According to ML-DFT (r2SCAN), cerium yttrium manganese carbide (CeY5Mn2C4) in C2/m has a largest sphere-integrated spin magnetisation of 1.88 Bohr magnetons.
At the ML-DFT (r2SCAN) level, Mg6AgZn intermetallic in P-6m2 shows a mean imaginary part of the interband dielectric function from 800 to 2500 nm of 63.0.